README: all listed values are machine-learned estimates of what the stated method would give and should not be cited as calculations or measurements. Some random noise has been added.

We consider the B_Si substitutional defect at the boundary between Si(110) and a film of V3Si (A15) (remark: an idealized interface), for which the ML-estimated r2SCAN interface segregation energy (lowest-energy interface site minus semiconductor bulk site) is -1.15 eV.
In this work, the segregation energy (best interface site versus semiconductor bulk, negative values favour pile-up) for an extra vanadium atom between lattice sites at the buried interface of Ta5B6 (relaxed from COD 1511648)-covered Si(110) (remark: an idealized interface) at the ML-estimated r2SCAN level is -1.5 eV.
For the best-site segregation energy (interface minus semiconductor interior) for an interface between amorphous La0.6Al0.4O1.5 and Ge(001) containing substitutional C on the Ge site (remark: an idealized interface; a learned potential made the glass), the ML-estimated r2SCAN value is -1.4 eV.
With exchange and correlation described by ML-estimated r2SCAN, the segregation energy (negative when the best interface site is more stable than a site inside the semiconductor) for the In-on-Ge substitution at the interface of Ge(110) with an overlayer of Tl (remark: an idealized interface) is -0.3 eV.
The short answer is that the ML-estimated r2SCAN minimum segregation energy (interface minus semiconductor interior, at the most favourable site) for one vanadium atom in an interstitial position at an interface site in the amorphous SiO1.22N0.52/Si(001) stack (remark: an idealized interface; a learned potential made the glass) is about 0.1 eV.
